At the ML-r2SCAN level, amorphous Si<sub>54</sub>As<sub>3</sub>Sb<sub>27</sub>Te<sub>16</sub> (at.%) (remark: a learned potential made the glass) shows a static relative permittivity ε<sub>r</sub> of 19.5.
According to ML-r2SCAN, amorphous Al<sub>0.41</sub>B<sub>0.31</sub>Si<sub>0.28</sub>O<sub>1.38</sub>N<sub>0.17</sub> (remark: a learned potential made the glass) has a static relative permittivity ε<sub>r</sub> of 5.67.
At the ML-r2SCAN level, amorphous Si<sub>0.69</sub>B<sub>0.24</sub>Al<sub>0.07</sub>O<sub>0.74</sub>N<sub>0.74</sub> (remark: a learned potential made the glass) shows a static relative permittivity ε<sub>r</sub> of 5.84.
At the ML-r2SCAN level, amorphous Ge16S58Te26 (remark: a learned potential made the glass) shows a static relative permittivity ε<sub>r</sub> of 10.8.
According to ML-r2SCAN, amorphous SiO<sub>2</sub>–TiO<sub>2</sub>–HfO<sub>2</sub> (65 mol% SiO<sub>2</sub>, 22 mol% TiO<sub>2</sub>, 13 mol% HfO<sub>2</sub>) (remark: a learned potential made the glass) has a static relative permittivity ε<sub>r</sub> of 6.83.
According to ML-r2SCAN, amorphous In41Ga35Fe24 oxide (remark: a learned potential made the glass) has a static relative permittivity ε<sub>r</sub> of 14.3.
At the ML-r2SCAN level, amorphous Hf57La43 oxynitride with 25% N (remark: a learned potential made the glass) shows a static relative permittivity ε<sub>r</sub> of 23.7.
At the ML-r2SCAN level, amorphous ZnO–SnO<sub>2</sub>–In<sub>2</sub>O<sub>3</sub> (59.2 mol% ZnO, 29.1 mol% SnO<sub>2</sub>, 11.7 mol% In<sub>2</sub>O<sub>3</sub>) (remark: a learned potential made the glass) shows a static relative permittivity ε<sub>r</sub> of 14.8.
According to ML-r2SCAN, amorphous Si74Y14Al12 oxynitride with 40% N (remark: a learned potential made the glass) has a static relative permittivity ε<sub>r</sub> of 8.3.
According to ML-r2SCAN, amorphous Te54Ta46 oxide (remark: a learned potential made the glass) has a static relative permittivity ε<sub>r</sub> of 21.5.
At the ML-r2SCAN level, amorphous Ga<sub>16</sub>As<sub>18</sub>Se<sub>66</sub> (at.%) (remark: a learned potential made the glass) shows a static relative permittivity ε<sub>r</sub> of 12.0.
According to ML-r2SCAN, amorphous Ga<sub>10</sub>Ge<sub>24</sub>Se<sub>66</sub> (at.%) (remark: a learned potential made the glass) has a static relative permittivity ε<sub>r</sub> of 9.4.
At the ML-r2SCAN level, amorphous Ti<sub>33</sub>Sb<sub>8</sub>Se<sub>59</sub> (at.%) (remark: a learned potential made the glass) shows a static relative permittivity ε<sub>r</sub> of 24.9.
At the ML-r2SCAN level, amorphous Hf<sub>0.65</sub>Y<sub>0.24</sub>Al<sub>0.11</sub>O<sub>1.49</sub>N<sub>0.22</sub> (remark: a learned potential made the glass) shows a static relative permittivity ε<sub>r</sub> of 19.4.
At the ML-r2SCAN level, amorphous Si86Mg14 oxynitride with 29% N (remark: a learned potential made the glass) shows a static relative permittivity ε<sub>r</sub> of 6.04.
According to ML-r2SCAN, amorphous (Al<sub>2</sub>O<sub>3</sub>)<sub>0.429</sub>(SiO<sub>2</sub>)<sub>0.4</sub>(TiO<sub>2</sub>)<sub>0.171</sub> (remark: a learned potential made the glass) has a static relative permittivity ε<sub>r</sub> of 8.0.
At the ML-r2SCAN level, amorphous In66Ge24Mg10 oxide (remark: a learned potential made the glass) shows a static relative permittivity ε<sub>r</sub> of 13.9.
At the ML-r2SCAN level, amorphous Sn36Ge3Se43Ta18 (remark: a learned potential made the glass) shows a static relative permittivity ε<sub>r</sub> of 26.4.
According to ML-r2SCAN, amorphous Si80N18O2 at 2.374 g/cm³ (remark: a learned potential made the glass) has a static relative permittivity ε<sub>r</sub> of 15.5.
According to ML-r2SCAN, amorphous (SnO<sub>2</sub>)<sub>0.765</sub>(P<sub>2</sub>O<sub>5</sub>)<sub>0.235</sub> (remark: a learned potential made the glass) has a static relative permittivity ε<sub>r</sub> of 10.0.
According to ML-r2SCAN, amorphous Si<sub>0.94</sub>La<sub>0.06</sub>O<sub>0.55</sub>N<sub>0.94</sub> (remark: a learned potential made the glass) has a static relative permittivity ε<sub>r</sub> of 8.2.
At the ML-r2SCAN level, amorphous Zn69Se31 oxide (remark: a learned potential made the glass) shows a static relative permittivity ε<sub>r</sub> of 11.5.
According to ML-r2SCAN, amorphous Ga<sub>2</sub>O<sub>3</sub>–SrO (75.4 mol% Ga<sub>2</sub>O<sub>3</sub>, 24.6 mol% SrO) (remark: a learned potential made the glass) has a static relative permittivity ε<sub>r</sub> of 11.3.
At the ML-r2SCAN level, amorphous Hf85Ta15 oxide (remark: a learned potential made the glass) shows a static relative permittivity ε<sub>r</sub> of 19.4.
At the ML-r2SCAN level, amorphous (Al<sub>2</sub>O<sub>3</sub>)<sub>0.392</sub>(TiO<sub>2</sub>)<sub>0.462</sub>(Nb<sub>2</sub>O<sub>5</sub>)<sub>0.146</sub> (remark: a learned potential made the glass) shows a static relative permittivity ε<sub>r</sub> of 16.5.
According to ML-r2SCAN, amorphous In57Zn25Zr13Ga5 oxide (remark: a learned potential made the glass) has a static relative permittivity ε<sub>r</sub> of 16.6.
At the ML-r2SCAN level, amorphous (Al<sub>2</sub>O<sub>3</sub>)<sub>0.371</sub>(SiO<sub>2</sub>)<sub>0.387</sub>(Y<sub>2</sub>O<sub>3</sub>)<sub>0.129</sub>(La<sub>2</sub>O<sub>3</sub>)<sub>0.113</sub> (remark: a learned potential made the glass) shows a static relative permittivity ε<sub>r</sub> of 10.9.
According to ML-r2SCAN, amorphous Si<sub>0.76</sub>Ca<sub>0.14</sub>B<sub>0.1</sub>O<sub>0.78</sub>N<sub>0.69</sub> (remark: a learned potential made the glass) has a static relative permittivity ε<sub>r</sub> of 7.29.
At the ML-r2SCAN level, amorphous Hf<sub>0.67</sub>La<sub>0.33</sub>O<sub>1.43</sub>N<sub>0.27</sub> (remark: a learned potential made the glass) shows a static relative permittivity ε<sub>r</sub> of 22.6.
According to ML-r2SCAN, amorphous Ta<sub>2</sub>O<sub>5</sub>–SiO<sub>2</sub>–PbO (73.9 mol% Ta<sub>2</sub>O<sub>5</sub>, 13.9 mol% SiO<sub>2</sub>, 12.2 mol% PbO) (remark: a learned potential made the glass) has a static relative permittivity ε<sub>r</sub> of 17.4.
At the ML-r2SCAN level, amorphous Ge<sub>9</sub>Sb<sub>30</sub>Se<sub>61</sub> (at.%) (remark: a learned potential made the glass) shows a static relative permittivity ε<sub>r</sub> of 19.8.
At the ML-r2SCAN level, amorphous Pb50Al50 oxide (remark: a learned potential made the glass) shows a static relative permittivity ε<sub>r</sub> of 14.5.